| Crystal | Symmetry | System | Method | Remark | Result |
|---|---|---|---|---|---|
| tetragonal Pd9Bi2Sb | P4/mmm, no. 123 | - | ML-r2SCAN | - | predicted E_gap 0.00 eV |
| tetragonal HfO2 (101)/SrMoO4 (112) | - | - | ML-r2SCAN+rVV10 with HSE06 band edges | - | valence band lineup (HfO2 measured from SrMoO4) 0.64 eV |
| orthorhombic AgInMgS4(001) | Imma, no. 74 | - | ML-r2SCAN | - | E_vac − E_F 5.93 eV |
| orthorhombic SrCa7Pd8 | Cmcm, no. 63 | - | ML-r2SCAN | - | electrical resistivity at 300 K 12.3 μΩ-cm |
| CuZn2AlS4 | P21/c | - | ML-HSE06 | - | predicted E_gap 3.09 eV |
| amorphous As75Sc25 oxide | - | - | an ML model of a learned potential | - | mass density (ρ) 3.59 g/cm3 |
| monoclinic Cs6Ba2YNpO12(001) | C2/m, no. 12 | - | ML-r2SCAN | - | ionization potential (IP) 2.34 eV |
| trigonal MgSb2O6(10-12) | P321, no. 150 | from the bulk band edges | ML-HSE06 | - | ionization potential (IP) 9.16 eV |
| Mo3As6P2WSe4 | P-4m2 | (112) surface | an ML model of the study of adsorption in HSE06+D4 (starting from r2SCAN's structures) | - | CH3 adsorption energy (HSE06+D4) -0.06 eV |
| MgAu (100) with a KZnF3 (100) overlayer | - | - | ML-r2SCAN+rVV10 | this method failed a lab check | work per unit area to separate the interface into two free surfaces 1.67 J m-2 |
| tetragonal Cs2AlTe2I(105) | I-4m2, no. 119 | - | ML-r2SCAN | - | ionization potential (IP) 4.36 eV |
| TaTe4Br (2L) | - | - | ML-r2SCAN+rVV10 | this method failed a lab check | energy per unit area required to separate the layers 0.300 J m-2 |
| melt-quenched amorphous SiO2–Al2O3–CaO–B2O3 (54.3 mol% SiO2, 16.7 mol% Al2O3, 22.2 mol% CaO, 6.8 mol% B2O3) | - | - | ML-r2SCAN with HSE06's shift | a learned potential made the glass; this method failed a lab check | predicted Tauc gap energy E_T 6.70 eV |
| Li3SmAt3I3 | P-1 | - | ML-r2SCAN+rVV10 | without LO-TO splitting | top zone-centre optical mode 268 1/cm |
| Ag2ZnPtS4 | P2/c | - | ML-r2SCAN | - | ε_elec from r2SCAN 11.5 |
| NaAl(OH)4 (2L) | - | - | ML-r2SCAN+rVV10 | this method failed a lab check | energy per unit area required to separate the layers 0.504 J m-2 |
| HgTe | P3221 | Li on Hg's site, in the growth that favours it most | ML-r2SCAN+rVV10 with HSE06 band edges | further charges may be stable | defect formation energy at mid-gap 0.20 eV |
| melt-quenched amorphous TiO2–Al2O3–Y2O3–Nb2O5 (81 mol% TiO2, 8.9 mol% Al2O3, 5.4 mol% Y2O3, 4.8 mol% Nb2O5) | - | - | ML-r2SCAN+rVV10 | a learned potential made the glass | Young modulus 125 GPa |
| melt-quenched amorphous Si0.36Zr0.34Ca0.2B0.1O1.27N0.32 | - | - | ML-r2SCAN with HSE06's shift | a learned potential made the glass; this method failed a lab check | predicted Tauc gap energy E_T 4.26 eV |
| β-In0.5Al0.5GaO3/β-Al1.5In0.25Ga0.25O3 heterostructure, coherently strained to (−201)-oriented β-Al1.25Ga0.75O3 | - | - | an ML model of a dielectric-dependent hybrid + spin-orbit coupling | this method failed a lab check | conduction band lineup (β-Al1.5In0.25Ga0.25O3 measured from β-Al0.5In0.5GaO3) 1.01 eV |
| β-AlGaO3/β-Al1.5In0.25Ga0.25O3 on β-Al0.5Ga1.5O3(001) | - | - | an ML model of a dielectric-dependent hybrid + spin-orbit coupling | this method failed a lab check | conduction band lineup (β-Al1.5In0.25Ga0.25O3 measured from β-AlGaO3) -0.06 eV |
| I4/mmm Sr4As2O(001) on I4/mmm Hf3Te2(001) | - | - | ML-r2SCAN+rVV10 | this method failed a lab check | work per unit area to separate the interface into two free surfaces 0.47 J m-2 |
| andalusite-type Al2SiO5 (001)/CuZn (110) interface | - | - | ML-r2SCAN+rVV10 with HSE06 band edges | - | E_c − E_F at the interface 3.49 eV |
| HfY on an amorphous Al2O3 substrate | - | - | ML-r2SCAN | a learned potential made the glass; this method failed a lab check | effective work function (EWF) 3.42 eV |
| orthorhombic CaIn2S4 | Cccm, no. 66 | As-for-In substitution | ML-r2SCAN with HSE06 band edges | further charges may be stable | charge-state transition level (+1/0) referenced to the VBM 1.35 eV |
| tetragonal TiHgIn2As4 | I-4, no. 82 | vacant Ti site, in the growth that favours it most | ML-r2SCAN+rVV10 with HSE06 band edges | further charges may be stable | defect formation energy at mid-gap 1.67 eV |
| GaP (100)/KZnF3 (110) | - | - | ML-r2SCAN+rVV10 with HSE06 band edges | - | valence band lineup (GaP measured from KZnF3) 3.81 eV |
| orthorhombic GaPt5 | Cmmm, no. 65 | neutral vacant Ga site, Ga-rich | ML-r2SCAN | - | E_form 2.26 eV |
| melt-quenched amorphous Te58S42 | - | - | ML-r2SCAN+D3 | a learned potential made the glass | formation energy E_f 0.09 eV atom⁻¹ |
| SrHfO3/PbHfO3 heterostructure, coherently strained to (001)-oriented PbZr0.75Sn0.25O3 | - | - | an ML model of a dielectric-dependent hybrid + spin-orbit coupling | this method failed a lab check | valence band lineup (SrHfO3 measured from PbHfO3) -1.23 eV |
| amorphous Hf51Ge19Al17Zr13 oxide | - | - | ML-r2SCAN | a learned potential made the glass | low-frequency dielectric constant 15.5 |
| hexagonal ZnRu6As4 | P-6m2, no. 187 | - | ML-r2SCAN | - | shear modulus G 81 GPa |